Approximate values from a learned model for known or invented materials (not simulated directly):

When GaBrCl2 (space group No. 15) is calculated with ML-r2SCAN+U+rVV10, the shear modulus of elasticity is 5.6 GPa.

When Hf4In2C3Sb2 (space group No. 189) is calculated with ML-r2SCAN+rVV10, the estimated bandgap is 0.00 eV.

When the Mg_Ga defect in Ga2(CN2)3 (space group No. 167) is calculated with ML-HSE06 (remark: further charges may be stable), the trap level Et − Ev (1-/0) is 0.42 eV.

When TlAlF4 (space group No. 140) is calculated with ML-HSE06, the ε∞ is 2.66.

When V8Co (space group No. 12) is calculated with ML-r2SCAN, the estimated bandgap is 0.00 eV.

When a (1 1 0)-oriented Sr4Ca4W6Se7S7 surface (space group No. 33) is calculated with ML-r2SCAN, the ionization energy is 3.75 eV.

When the orthorhombic In4Se3 (100)/TiO2 (112) [I4_1/amd] heterojunction is calculated with ML-r2SCAN+rVV10 with HSE06 band edges, the valence band step from the substrate to the film is 3.13 eV.

When ErRhSi (space group No. 62) is calculated with ML-r2SCAN, the bulk elastic modulus is 142 GPa.